Estimated by a model fitted to DFT

At the ML-HSE06 hybrid DFT level, vanadium (V, which isn't a vacancy) on Si's site next to vanadium (V, which isn't a vacancy) on Si's site in 4H-SiC (P63mc) (remark: shallow levels aren't counted) shows a transition level above valence band (+1/0) of 0.93 eV.

According to estimated HSE06 hybrid DFT, Pd on Si's site next to Pd on Si's site in diamond cubic Si (Fd-3m) (remark: shallow levels aren't counted) has a transition level above valence band (0/-1) of 0.88 eV.